# Approximate values from a learned model for materials that may not exist

Calculations on Y₂O₄CuSb₃ (#31) with ML-r2SCAN yield a rms Fermi velocity of 8 ×10⁵ m/s.
With ML-r2SCAN, we obtain for Al₆Pt₅Ca₃ (#59) a rms Fermi velocity of 5.1 ×10⁵ m/s.
Calculations on GaNi₇As₂ (#139) with ML-r2SCAN yield a rms Fermi velocity of 4.4 ×10⁵ m/s.
With ML-r2SCAN, we obtain for Y3Pd2Au3 (P-62m) a rms Fermi velocity of 4.6 ×10⁵ m/s.
Calculations on Na₃Nb₁₁V₅Ge₃Pt₃ (#221) with ML-r2SCAN yield a rms Fermi velocity of 2.3 ×10⁵ m/s.
Calculations on Y3CuNi3Rh6 (Imm2) with ML-r2SCAN yield a rms Fermi velocity of 2.9 ×10⁵ m/s.
Calculations on Ti₅ZrHf₉PC₁₃ (#38) with ML-r2SCAN yield a rms Fermi velocity of 4.6 ×10⁵ m/s.
Calculations on Al₃IrPt₄Ba₂ (#115) with ML-r2SCAN yield a rms Fermi velocity of 4.2 ×10⁵ m/s.
Calculations on RhSc₂Ca (#160) with ML-r2SCAN yield a rms Fermi velocity of 2.8 ×10⁵ m/s.
With ML-r²SCAN+rVV10, we obtain for Bi₆La₅Sr (#12) a rms Fermi velocity of 4.5 ×10⁵ m/s.
With ML-r2SCAN, we obtain for InZr₄SiN₂ (#147) a rms Fermi velocity of 4.3 ×10⁵ m/s.
With ML-r2SCAN, we obtain for Cr₂VSi (#131) a rms Fermi velocity of 3.4 ×10⁵ m/s.
With ML-r2SCAN, we obtain for LaOs2 (Fd-3m) a rms Fermi velocity of 3.0 ×10⁵ m/s.
With ML-r2SCAN, we obtain for Al₅Ti (#65) a rms Fermi velocity of 5.3 ×10⁵ m/s.
With ML-r2SCAN, we obtain for Ti₈Ta₃Hf (#156) a rms Fermi velocity of 2.1 ×10⁵ m/s.
With ML-r2SCAN, we obtain for Y2Fe4Hg3Al (P-4m2) a rms Fermi velocity of 3.3 ×10⁵ m/s.